Properties predicted by machine learning:

- tetragonal As1 Co8 K4 Rb2 Ta1 (I4mm): ML-DFT (r2SCAN) polaron binding energy E_pol (electron) 39 meV
- cubic Ca1 Se8 Zn7 (F4̄3m): ML-DFT (r2SCAN) polaron binding energy E_pol (electron) 16 meV
- CaS2 (Pa-3): ML-DFT (r2SCAN) polaron binding energy E_pol (electron) 110 meV
- Rb2In2La2P4O16(OH)2 (P-1): ML-DFT (r2SCAN) polaron binding energy E_pol (electron) 165 meV
- Ca6MgZn2Se3S6 (Pnma): ML-r2SCAN+rVV10 and r2SCAN polaron binding energy E_pol (electron) 60 meV
- monoclinic Fe3 N7 P3 (P2/c): ML-DFT (r2SCAN) polaron binding energy E_pol (electron) 145 meV
- monoclinic Ag1 Ca1 S2 Sc1 Se1 (P2/m): ML-r2SCAN+rVV10 and r2SCAN polaron binding energy E_pol (electron) 54 meV
- rhombohedral Al1 O4 V1 (R3m): ML-DFT (r2SCAN) polaron binding energy E_pol (electron) 370 meV
- monoclinic Ag2 Ba3 S4 (C2/m): ML-r2SCAN+rVV10 and r2SCAN polaron binding energy E_pol (electron) 41 meV
- monoclinic ordered Bi₂Se₂.₅S₀.₅ (Cm): ML-r2SCAN+rVV10 and r2SCAN polaron binding energy E_pol (electron) 13 meV
- monoclinic Ca2 K1 O20 Ta4 (P2/c): ML-DFT (r2SCAN) polaron binding energy E_pol (electron) 249 meV
- triclinic As12 Ir2 Os1 Si12 (P1): ML-DFT (r2SCAN) polaron binding energy E_pol (electron) 4 meV
- cubic F6 Rb2 Sr1 Zn1 (Pm3̄m): ML-DFT (r2SCAN) polaron binding energy E_pol (electron) 193 meV
- cubic O22 Pd5 Ra2 Ti5 (Pm3̄m): ML-DFT (r2SCAN) polaron binding energy E_pol (electron) 85 meV
- monoclinic F8 Li2 Mo2 O11 Sc6 (Cc): ML-DFT (r2SCAN) polaron binding energy E_pol (electron) 281 meV
- orthorhombic Ce1 Cu1 S1 Se2 Sr1 (Cmcm): ML-r2SCAN+rVV10 and r2SCAN polaron binding energy E_pol (electron) 47 meV